Surrogate-model predictions

Crystal & Symmetry & System & Functional & Remark & Result \\
\hline
3C-SiC & - & Sn on Si's site next to interstitial Cr & estimated HSE06 & - & binding energy of the +1 complex 0.07 eV \\
2H-MoS2 & P63/mmc & molybdenum vacancy beside lanthanum at a molybdenum site & ML-HSE06 & - & binding energy of the complex formed via La_Mo(-1) + v_Mo(0) → La_Mo–v_Mo(-1) 1.91 eV \\
zinc-blende GaAs & - & C_As-Fe_i pair & estimated HSE06 & - & binding energy (positive if they attract) (Fermi level at mid-gap) 0.52 eV \\
wurtzite AlN & P63mc & P on N's site next to interstitial H & estimated HSE06 & - & binding energy of the neutral pair 0.3 eV \\
monoclinic HfO2 & - & V_O-K_i pair & ML-HSE06 & - & binding energy, neutral complex from neutral partners 1.4 eV \\
SiO2 & P3221 & Bi on interstitial sites in the -1 charge state, α-quartz & ML-predicted HSE06 & - & migration enthalpy 0.72 eV \\
InGaZnO4 & P2/m & nearest-neighbor pair of an Y atom occupying a Zn site and W in place of one In atom, an ordered alloy & ML-estimated HSE06 & - & binding energy with the Fermi level at the conduction band's bottom -0.16 eV \\
TiO2 & - & interstitial As atom in the -1 charge state, rutile & ML-estimated r2SCAN & - & long-range migration barrier 0.96 eV \\
wurtzite ZnO & P63mc & B on Zn's site next to Na on Zn's site & ML-estimated HSE06 & - & charge-neutral pair binding energy 3.32 eV \\
BAs & F-43m & Ge(i)^0, zinc-blende & ML-r2SCAN & - & migration barrier 1.36 eV \\
θ-Al2O3 & - & As(i) carrying total charge +5 & ML-r2SCAN & - & activation energy for migration 2.18 eV \\
tetragonal SrTiO3 & - & Mg-on-Ti substitution adjacent to Sb occupying one Sr site & ML-HSE06 & shallow levels aren't counted & location of ε(+1/-1) above the valence band edge 1.95 eV \\
MgO & Fm-3m & nearest-neighbor pair of a Fe_Mg substitution and a Ca atom occupying a Mg site & ML-predicted HSE06 & shallow levels aren't counted & thermodynamic charge transition level (+1/0) from the valence band 3.39 eV \\
Si-I & - & Na at an interstitial site directly beside the S_Si substitutional defect & ML-estimated HSE06 & shallow levels aren't counted & (+2/+1) level measured from the valence band maximum 0.09 eV \\
rutile GeO2 & P42/mnm & nearest-neighbor pair of an In_Ge substitution and As at a Ge site & ML-predicted HSE06 & - & binding energy of the complex formed via As_Ge(+1) + In_Ge(-1) → As_Ge–In_Ge(0) 0.53 eV \\
monoclinic ZrO2 & P21/c & first-neighbour pair formed by the Zr vacancy and Ag occupying one Zr site & ML-HSE06 & shallow levels aren't counted & transition level above valence band (-6/-7) 2.73 eV \\
fluorite CeO2 & - & Ce atom at an interstitial site beside Ga replacing a Ce atom & ML-estimated HSE06 & shallow levels aren't counted & E(+3/+2) − E_VBM 0.39 eV \\
diamond-cubic Ge & Fd-3m & V_Ge-Na_i pair & estimated HSE06 & shallow levels aren't counted & energy of the -2/-3 transition above the valence band top 0.46 eV \\
zinc-blende ZnS & F-43m & interstitial C atom adjacent to one Cl atom in place of a host S atom & ML-estimated HSE06 & - & defect-pair binding energy for Cl_S(+1) + C_i(0) → Cl_S–C_i(+1) 0.35 eV \\
CdTe & - & interstitial F atom in the -1 charge state, zinc-blende & surrogate r2SCAN & - & migration barrier 0.92 eV \\
hexagonal La2O3 & - & C on O's site next to a vacancy of La & ML-predicted HSE06 & - & binding energy (positive if they attract) (C_O(0) + v_La(-3) → C_O–v_La(-3)) 0.62 eV \\
Hf0.5Zr0.5O2 in hafnia's polar orthorhombic form, with Hf and Zr in alternate (001) planes & - & Na-on-Zr substitution with W at a site normally held by Hf as its nearest neighbour & surrogate HSE06 & shallow levels aren't counted & transition level above valence band (-5/-6) 5.4 eV \\
zinc-blende InP & - & aluminum at an indium site paired with a Zn_In substitution & surrogate HSE06 & - & binding energy (positive if they attract) (Fermi level at mid-gap) -0.03 eV \\
zinc-blende AlAs & - & Mo substituting Al and migrating via a Al vacancy in charge state 0 & ML-r2SCAN & - & long-range migration barrier 2.27 eV \\